Rough figures, taken from calculations and perturbed at random

* bulk 2H-WS₂ (space group P6₃/mmc, #194), N diffusing interstitially, 1- charge state: approximate hybrid DFT (HSE06) E_mig within the (0 0 1) plane 2.76 eV
* diamond cubic Si (space group Fd-3m), Al on Si's site next to interstitial Li: approximate hybrid DFT (HSE06) binding energy of the complex (Al_Si (q = -1) + Liᵢ (q = +1) -> (Al_Si-Liᵢ) (q = 0), positive means attraction) 0.85 eV
* alpha-Al₂O₃, Ca–F defect pair (Ca_Al–F_O): approximate hybrid DFT (HSE06) binding energy of the complex (Ca_Al (q = -1) + F_O (q = -1) -> (Ca_Al-F_O) (q = -2), positive means attraction) 0.7 eV
* wurtzite AlN, S–Zn defect pair (S_N–Zn_Al): approximate hybrid DFT (HSE06) binding energy of the complex (E_F = E_v + E_g/2, positive means attraction) 1.19 eV